Surrogate-model predictions

At the ML-estimated HSE06 level, Ga on O's site next to Mn on Al's site in θ-Al2O3 shows a complex binding energy with E_F at mid-gap of 1.8 eV. According to ML-HSE06, Ge substituting for Ga beside Ba substituting for Ga in β-Ga2O3 has an energy gain upon Ba_Ga(+1) + Ge_Ga(+1) → Ba_Ga–Ge_Ga(+2) of -0.02 eV. At the ML-estimated HSE06 level, the Sc_Al substitutional defect as a nearest neighbour of C on the Al sublattice in wurtzite AlN shows a binding energy for C_Al(0) + Sc_Al(0) → C_Al–Sc_Al(0) of 0.61 eV. At the surrogate HSE06 level, B on C's site next to Y on Si's site in 4H-SiC shows an energy lowering upon pairing, B_C(-1) + Y_Si(-1) → B_C–Y_Si(-2) of -0.97 eV. At the ML-estimated HSE06 level, a C_Ga substitution beside substitutional B on the Ga sublattice in zinc-blende GaP shows a charge-conserving binding energy for B_Ga(0) + C_Ga(-1) → B_Ga–C_Ga(-1) of 0.14 eV. At the estimated HSE06 level, the F_N-N_i complex in wurtzite GaN shows a charge-neutral pair binding energy of 2.71 eV. At the estimated HSE06 level, Cl on N's site next to Sn on B's site in bulk hexagonal BN shows a reaction energy gain for Cl_N(+1) + Sn_B(-1) → Cl_N–Sn_B(0) of 2.94 eV. According to estimated HSE06, a C interstitial paired with interstitial H in β-Si3N4 (space group P63/m) has a binding energy for E_F pinned at mid-gap of 2.13 eV. At the surrogate HSE06 level, the Li_Hf-Mg_Hf pair in monoclinic HfO2 shows a binding energy evaluated at mid-gap of -1.08 eV. At the ML-estimated HSE06 level, the As_O-H_i complex in c-In2O3 shows a binding energy of the complex formed via As_O(+3) + H_i(+1) → As_O–H_i(+4) of -0.69 eV. At the surrogate HSE06 level, the Be-on-Ge substitution and the N_Ge substitutional defect side by side in germanium shows an energy lowering upon pairing, Be_Ge(-2) + N_Ge(+1) → Be_Ge–N_Ge(-1) of 1.03 eV. According to ML-predicted HSE06, lithium at a hafnium site next to a Si_Hf substitution in HfZrO4 (space group Pc) (an ordered alloy) has a pair binding energy for a Fermi level at the host's own trapped hole's level of 0.82 eV. According to ML-estimated HSE06, the Be_i-H_i complex in zinc-blende SiGe (space group F-43m) (an ordered alloy) has an energy released by the reaction Be_i(0) + H_i(+1) → Be_i–H_i(+1) of 1.48 eV. According to ML-estimated HSE06, a Zr_Ti substitution beside an Y_Ti substitution in anatase TiO2 has an energy released by the reaction Y_Ti(+1) + Zr_Ti(0) → Y_Ti–Zr_Ti(+1) of -0.02 eV. According to ML-predicted HSE06, a nearest-neighbor pair of a K atom at an interstitial site and a Be_In substitution in InGaZnO4 (space group P2/m) (an ordered alloy) has a binding energy, neutral complex from neutral partners of 3.09 eV. According to surrogate HSE06, P on Si's site next to interstitial Cu in Si2N2O (space group Cmc21) has a pair binding energy (P_Si(-1) + Cu_i(-1) → P_Si–Cu_i(-2)) of 1.51 eV. According to estimated HSE06, a complex of substitutional Hf on the In site and Ni at an interstitial site at nearest-neighbour separation in In0.5Ga0.5As, with In and Ga in alternate (001) planes (the real alloy is mostly random) has a binding energy for all-neutral constituents of 0.12 eV. According to ML-HSE06, the nearest-neighbour pair of P occupying one C site and substitutional K on the C site in diamond has a binding energy of the -1 complex of 2.66 eV. According to estimated HSE06, Y on the Zr sublattice directly beside Re substituting for Zr in monoclinic ZrO2 (space group P21/c) has a neutral binding energy of 3.52 eV. At the estimated HSE06 level, the Ti_Ge-Cu_i complex in quartz-type GeO2 shows an equilibrium binding energy at mid-gap of 0.21 eV. At the estimated HSE06 level, the Pd-on-Si substitution adjacent to Te substituting for Si in diamond cubic Si shows a Fermi-level-dependent binding energy at the valence band's top of 0.44 eV. At the ML-predicted HSE06 level, an interstitial N atom and Na substituting for Si side by side in α-quartz SiO2 shows a complex binding energy with E_F at the conduction band's bottom of -1.54 eV. According to surrogate HSE06, the Ga_Si-C_i complex in hafnon, HfSiO4 has a complex binding energy, Ga_Si(-1) + C_i(+1) → Ga_Si–C_i(0) of 0.87 eV. According to surrogate HSE06, a complex of a potassium atom at an interstitial site and a Li_i interstitial in zinc-blende GaAs has a binding energy of the neutral pair of -0.07 eV. According to ML-HSE06, the nearest-neighbour configuration of the Cd-on-Y substitution and P substituting for Y in bixbyite Y2O3 has a binding energy (positive if they attract) (Fermi level at the conduction band's bottom) of -0.72 eV. At the ML-HSE06 level, a nearest-neighbor pair of substitutional Na on the Sr sublattice and a C_O substitution in tetragonal SrTiO3 shows a binding energy (attraction positive) for C_O(-2) + Na_Sr(-1) → C_O–Na_Sr(-3) of -0.34 eV. According to ML-HSE06, substitutional Ca on the Sn sublattice paired with a F interstitial in rutile SnO2 has an association energy for Ca_Sn(-1) + F_i(0) → Ca_Sn–F_i(-1) of 1.2 eV. According to surrogate HSE06, zirconium substituting for lanthanum beside phosphorus on the lanthanum site in rhombohedral LaAlO3 (space group R-3c) has a binding energy (Fermi level at mid-gap) of 0.36 eV. According to ML-estimated HSE06, substitutional Mg on the Ce sublattice next to a vacancy on the O site in ceria (CeO2) (space group Fm-3m) has a binding energy with the Fermi level at mid-gap of 1.17 eV. At the ML-estimated HSE06 level, the Mg_Zn-Cl_i complex in zinc-blende ZnSe shows a binding energy, neutral complex from neutral partners of 0.3 eV. At the ML-estimated HSE06 level, an extra, interstitial lanthanum atom beside a carbon atom occupying an oxygen site in hexagonal La2O3 shows a binding energy (positive if they attract) (C_O(-2) + La_i(+3) → C_O–La_i(+1)) of 1.97 eV. At the surrogate HSE06 level, a nearest-neighbor pair of substitutional P on the Zn sublattice and In in place of one Zn atom in wurtzite ZnO shows a E_B (neutral) of -0.25 eV.